Estimates from a network trained on simulations for materials that may not exist (not simulated directly)

- Ho4N2S3 (31-2) in No. 12, from the bulk band edges: ML-DFT-r2SCAN (remark: 4f levels left out) ionization potential 4.84 eV
- Sr5SeS4 (001) in No. 12, from the bulk band edges: ML-DFT-HSE06 ionization potential 5.04 eV
- LiHgI3 (010) in No. 36, from the bulk band edges: ML-r2SCAN+rVV10 ionization potential 6.44 eV
- Sr3BiRhO6 (10-10) in No. 167, from the bulk band edges: ML-DFT-HSE06 ionization potential 3.64 eV
- Ca2HfSnN4 (31-1) in No. 10, from the bulk band edges: ML-DFT-HSE06 ionization potential 4.18 eV
- LuTaO4 (101) in No. 52, from the bulk band edges: ML-DFT-r2SCAN ionization potential 6.16 eV
- Ba2WO5 (101) in No. 62, from the bulk band edges: ML-DFT-HSE06 ionization potential 5.64 eV
- Zn5O2(AsO4)2 (001) in No. 2, from the bulk band edges: ML-DFT-r2SCAN ionization potential 7.03 eV
- YInTeSe (11-20) in No. 160, from the bulk band edges: ML-DFT-HSE06 ionization potential 3.85 eV
- Sr(TeThN)2 (111) in No. 15, from the bulk band edges: ML-DFT-HSE06 ionization potential 4.72 eV
- K2MnCl4 (001) in No. 139, from the bulk band edges: ML-r2SCAN+U ionization potential 5.73 eV
- RbLuMgSe3 in Cmcm, (100) surface, from the bulk band edges: ML-r2SCAN+rVV10 ionization potential 5.17 eV
- ZnInAsTe (010) in No. 31, from the bulk band edges: ML-DFT-r2SCAN ionization potential 5.06 eV
- Mg2Al32Sb2AuN35 (31-1) in No. 12, from the bulk band edges: ML-DFT-HSE06 ionization potential 4.34 eV
- MgZrRuSn in P21, (010) surface, from the bulk band edges: ML-DFT-HSE06 ionization potential 3.96 eV
- Al2GeO5 (010) in No. 2, from the bulk band edges: ML-DFT-r2SCAN ionization potential 7.71 eV
- Li6Gd2UN6 (20-21) in No. 162, from the bulk band edges: ML-DFT-HSE06 ionization potential 3.51 eV
- Ca4RhNbO8 (151) in No. 65, from the bulk band edges: ML-DFT-r2SCAN ionization potential 3.92 eV
- NaOsF6 in Fm-3m, (100) surface, from the bulk band edges: ML-DFT-r2SCAN ionization potential 8.01 eV
- OsC3O3F2 (0001) in No. 144, from the bulk band edges: ML-DFT-r2SCAN ionization potential 7.40 eV
- AgAlO2 (01-12) in No. 166, from the bulk band edges: ML-DFT-HSE06 ionization potential 6.23 eV
- KZn2AlSe4 (101) in No. 121, from the bulk band edges: ML-DFT-r2SCAN ionization potential 5.16 eV
- NaTaWN4 (101) in No. 20, from the bulk band edges: ML-DFT-r2SCAN ionization potential 5.80 eV
- Ca5CdSi6O18 in P-1, (001) surface, from the bulk band edges: ML-r2SCAN+U ionization potential 6.89 eV
- Rb4CaBr6 in R-3c, (11-20) surface, from the bulk band edges: ML-r2SCAN+rVV10 ionization potential 6.03 eV
- RuAl2 (22-43) in No. 180, from the bulk band edges: ML-DFT-r2SCAN ionization potential 4.35 eV
- La2TiSr2O7 (102) in No. 113, from the bulk band edges: ML-DFT-HSE06 ionization potential 5.81 eV
- CaSnCrO6 in P42nm, (110) surface, from the bulk band edges: ML-r2SCAN+U ionization potential 6.74 eV
- larsenite (PbZnSiO4), (130) slab, from the bulk band edges: ML-DFT-r2SCAN ionization potential 6.78 eV
- Al2GeO4 (010) in No. 40, from the bulk band edges: ML-DFT-r2SCAN ionization potential 7.06 eV
- Pd(PS3)2 (100) in No. 14, from the bulk band edges: ML-DFT-HSE06 ionization potential 6.63 eV
- Sr4Zr3Ge3O16 (21-30) in No. 185, from the bulk band edges: ML-DFT-HSE06 ionization potential 6.62 eV